# Predictions of a model fitted to DFT for possibly hypothetical materials

1. HfMn/a-HfO$_{2}$ interface, interfacial oxygen 4.5 nm⁻²: ML-r2SCAN (remark: a learned potential made the glass) unrelaxed work of separation 3.71 J/m²
2. crystalline RuW/a-ZrO$_{2}$ interface: ML-r2SCAN (remark: a learned potential made the glass) unrelaxed work of separation 2.91 J/m²
3. crystalline Ti$_{3}$Tl/a-ZrO$_{2}$ interface, interfacial oxygen 7 nm⁻²: ML-r2SCAN (remark: a learned potential made the glass) unrelaxed work of separation 3.50 J/m²
4. Ga$_{3}$Ru/a-HfO$_{2}$ interface: ML-r2SCAN (remark: a learned potential made the glass) unrelaxed work of separation 0.92 J/m²